Values estimated by a neural network for materials that may not exist (not calculations):

We ran an ML model of a learned potential on SiAlTiOx glass (Si:Al:Ti = 58:31:11) and found that its ρ is 2.4 g/cm³.

When Al-Si-Ti-O-N glass (cation ratio Al:Si:Ti = 48:33:19, N/(N+O) = 0.05) is calculated with an ML model of a learned potential, the ρ is 2.8 g/cm³.

When amorphous Se96Y4 oxide is calculated with an ML model of a learned potential, the ρ is 3.7 g/cm³.

We ran an ML model of a learned potential on Si–As–Sb–Se glass (4 at.% Si, 26 at.% As, 40 at.% Sb and 30 at.% Se) and found that its ρ is 5.2 g/cm³.

We ran an ML model of a learned potential on SeS glass (atomic ratio Se:S = 80:20) and found that its ρ is 3.7 g/cm³.

We ran an ML model of a learned potential on Ge–S glass (14 at.% Ge and 86 at.% S) and found that its ρ is 2.2 g/cm³.

We ran an ML model of a learned potential on SiAlScYOx glass (Si:Al:Sc:Y = 38:36:15:11) and found that its ρ is 3.0 g/cm³.

We ran an ML model of a learned potential on amorphous Al76Si12Sc9Sr3 oxide and found that its ρ is 3.0 g/cm³.

We ran an ML model of a learned potential on AlYSiOx glass (Al:Y:Si = 51:32:17) and found that its ρ is 3.6 g/cm³.

We ran an ML model of a learned potential on Si-Mg-O-N glass (cation ratio Si:Mg = 76:24, N/(N+O) = 0.18) and found that its ρ is 2.5 g/cm³.

When Sb–Se glass (16 at.% Sb and 84 at.% Se) is calculated with an ML model of a learned potential, the ρ is 4.6 g/cm³.

When amorphous Si63Ta26Sc11 oxide is calculated with an ML model of a learned potential, the ρ is 3.6 g/cm³.